Estimates, from a fitted model

Columns: ML-estimated band gap [eV]; ML-estimated Young modulus [GPa]; ML-estimated linear coefficient of thermal expansion [10⁻⁶/K]
VBiSe2S8: 1.19, 26.9, 16
Sm2AsPbO6: 3.40, 107, 11
In2Li2GeO6: 4.15, 127, 10
GdLiRb2F6: 8.78, 58, 25
InP0.93N0.07: 1.10, 86, 4.8
BeSe2: 2.24, 92, 14
CsBiTe2: 0.54, 36.6, 22
Ni(ClO3)2 (nickel(II) chlorate): 4.60, 43.2, 29
CsLiWO4 (lithium cesium tungstate): 5.15, 29.8, 25
Mg6Rb9C8Se24F5: 2.94, 22.1, 28
CrNa4O5: 1.90, 49.1, 27
BaYNa0.04Ag0.96Te3: 1.50, 51, 16
Ba3Cl2Co2O5: 1.77, 79, 18
Tl2Pt0.48Pb0.52Cl6: 2.03, 20.8, 34
Rb2BaPdI2Br6: 1.74, 15.4, 36
Mg3Fe4NdO12: 1.31, 228, 9